These calculated values have been blurred a little, so none is exact

Task: estimate the approximate HSE06 result for Ga on Al's site next to N on O's site in θ-Al2O3.
Answer: Fermi-level-dependent binding energy at mid-gap -0.1 eV

Task: estimate the approximate HSE06 result for carbon in place of one oxygen atom next to a Si_Hf substitution in monoclinic HfO2 in P21/c (remark: C_O–Si_Hf(+6) has rearranged away from the named sites; C_O–Si_Hf(+6) may not be converged).
Answer: thermodynamic charge transition level (+6/+4) from the valence band 2.12 eV

Task: estimate the approximate HSE06 result for the oxygen vacancy in beta-Ga2O3 in C2/m.
Answer: ε(+2/0) − E_V 2.71 eV

Q: What does approximate HSE06 give for a single P atom replacing Te directly beside the V_Te defect in ZnTe in F-43m (remark: P_Te–v_Te can rearrange into a lower defect; v_Te can rearrange into a lower defect)?
A: The Fermi-level-dependent binding energy at the valence band's top is 0.85 eV.

Q: What does approximate HSE06 give for S on P's site next to a vacancy of In in zinc-blende InP in F-43m (remark: S_P–v_In(+1) can rearrange into a lower defect; S_P–v_In can rearrange into a lower defect; v_In(0) can rearrange into a lower defect; the host may rearrange around v_In(0); v_In can rearrange into a lower defect)?
A: The stabilization energy of the pair in S_P(+1) + v_In(0) → S_P–v_In(+1) is 0.18 eV.

Task: estimate the approximate r2SCAN result for tungsten migration by the interstitial mechanism in LiTaO3 in R3c (rhombohedral, charge +6) (remark: In r2SCAN a form with the displaced host atom further from the guest, or the host further rearranged, lies up to 0.2 eV below the lowest compact form; In r2SCAN the search met a form with two or more host atoms on other elements' sites, 3.4 eV under the path's top; The lowest form's or the saddle's largest moves, in the smaller cell and then in HSE06, add up to over 0.8 Å, so HSE06's value is less sure).
Answer: migration barrier (in all three dimensions) 4.47 eV

Task: estimate the approximate HSE06 result for a complex of beryllium on the gallium site and a lithium atom at an interstitial site in zinc-blende GaAs.
Answer: binding energy at E_F = the conduction band's bottom 0.51 eV

Task: estimate the approximate HSE06 result for Sn on the Ga sublattice as a nearest neighbour of the Mg-on-Ga substitution in α-GaN.
Answer: binding energy (positive if they attract) (Fermi level at the conduction band's bottom) 0.79 eV

Task: estimate the approximate HSE06 result for the As_Ge-Sb_Ge complex in germanium.
Answer: energy of the +2/0 transition above the valence band top 0.61 eV

Q: What does approximate HSE06 give for a potassium interstitial beside carbon substituting for silicon in α-quartz SiO2 (remark: the host may rearrange around C_Si–K_i(-1); the host may rearrange around K_i(-1))?
A: The pair binding energy (C_Si(0) + K_i(-1) → C_Si–K_i(-1)) is 1.98 eV.

Q: What does approximate r2SCAN give for Mg(i)(+2) in ZnSe (zinc-blende)?
A: The activation energy for migration (in all three dimensions) is 0.66 eV.

Task: estimate the approximate HSE06 result for a P atom occupying a Se site next to a Ta_W substitution in bulk 2H-WSe2.
Answer: thermodynamic 0/-1 level above the valence band 0.62 eV

Q: What does approximate r2SCAN give for Ar atom at an interstitial site in charge state 0 in SnO2 (rutile)?
A: The migration barrier (along [0 0 1]) is 0.23 eV.

Task: estimate the approximate HSE06 result for Si on Ga's site next to a vacancy of Ga in zinc-blende GaP (remark: Si_Ga–v_Ga can rearrange into a lower defect; v_Ga can rearrange into a lower defect).
Answer: binding energy in the neutral charge state 1.62 eV

Task: estimate the approximate HSE06 result for P substituting for Si paired with Ge on the Si sublattice at nearest-neighbour distance in beta-Si3N4 in P63/m (remark: Ge_Si–P_Si(-5) has rearranged away from the named sites; some electrons of Ge_Si–P_Si(-5) may be the host's own; Ge_Si–P_Si(-5) may not be converged; some electrons of P_Si(-3) may be the host's own).
Answer: reaction energy gain for Ge_Si(-2) + P_Si(-3) → Ge_Si–P_Si(-5) -1.27 eV

Q: What does approximate HSE06 give for the Ti-on-Hf substitution adjacent to Al occupying one Zr site in Hf0.5Zr0.5O2 in hafnia's polar orthorhombic form, with Hf and Zr in alternate (001) planes?
A: The transition level above valence band (-1/-2) is 4.54 eV.

Q: What does approximate HSE06 give for substitutional Zn on the Ga site adjacent to the Zn_Ga substitutional defect in zinc-blende GaSb in F-43m?
A: The pair binding energy for a Fermi level at the conduction band's bottom is -0.45 eV.

Task: estimate the approximate HSE06 result for a single Ti atom replacing Hf immediately neighbouring Y at a site normally held by Hf in HfSiO4 in I41/amd.
Answer: pair binding energy (Ti_Hf(0) + Y_Hf(0) → Ti_Hf–Y_Hf(0)) 0.14 eV

Task: estimate the approximate HSE06 result for the Be-on-C substitution with P on the C sublattice as its nearest neighbour in diamond (C).
Answer: binding energy (positive if they attract) (between neutral defects) 5.19 eV

Q: What does approximate HSE06 give for a magnesium atom occupying a silicon site next to a V_C vacancy in 4H-SiC in P63mc?
A: The pair binding energy at total charge 0 is 3.41 eV.

Task: estimate the approximate HSE06 result for the 1NN complex of the H interstitial with Ag on the Cd sublattice in zinc-blende CdTe.
Answer: neutral complex dissociation energy 2.08 eV

Task: estimate the approximate HSE06 result for substitutional Si on the Al site as a nearest neighbour of interstitial H in zinc-blende AlAs.
Answer: binding energy (positive if they attract) (Fermi level at the conduction band's bottom) 1 eV

Q: What does approximate HSE06 give for the +4 state of mobile interstitial Sn in MgO in Fm-3m (rock-salt)?
A: The long-range migration barrier (in all three dimensions) is 4.13 eV.

Q: What does approximate HSE06 give for Nb on Zr's site next to interstitial O in monoclinic ZrO2?
A: The stabilization energy of the pair in Nb_Zr(0) + O_i(-2) → Nb_Zr–O_i(-2) is -0.09 eV.

Q: What does approximate HSE06 give for an interstitial H atom with the Mg_Al substitutional defect as its nearest neighbour in rhombohedral LaAlO3?
A: The transition level above valence band (+2/+1) is -0.15 eV.

Task: estimate the approximate HSE06 result for the Hf_Al-Sc_Al pair in wurtzite AlN in P63mc.
Answer: thermodynamic charge transition level (+1/0) from the valence band 4.65 eV

Task: estimate the approximate HSE06 result for a vacancy of Ge next to interstitial H in zinc-blende SiGe in F-43m (an ordered alloy) (remark: v_Ge–H_i(-2) can rearrange into a lower defect; v_Ge–H_i(-3) can rearrange into a lower defect; at or just beyond a band edge in HSE06).
Answer: -2/-3 transition level relative to the CBM (downward) -0.1 eV

Q: What does approximate HSE06 give for Hf on In's site next to W on In's site in bixbyite In2O3?
A: The pair binding energy (Hf_In(+1) + W_In(+3) + e⁻ → Hf_In–W_In(+3)) is -0.66 eV.

Q: What does approximate HSE06 give for a single N atom replacing Si paired with Ga on the Si sublattice at nearest-neighbour distance in diamond cubic Si in Fd-3m?
A: The binding energy for all-neutral constituents is 1.68 eV.

Q: What does approximate HSE06 give for the Nb_Ti-Y_Ti complex in anatase (TiO2)?
A: The binding energy with the Fermi level at mid-gap is -0.16 eV.

Task: estimate the approximate HSE06 result for the 1NN complex of the O monovacancy with a vacant O site in wurtzite BeO in P63mc.
Answer: binding energy (positive if they attract) (v_O(0) + v_O(0) → v_O–v_O(0)) 0.53 eV

Task: estimate the approximate HSE06 result for a nearest-neighbor pair of a V_B vacancy and an O_N substitution in cubic BN.
Answer: transition level above valence band (+1/0) 0.29 eV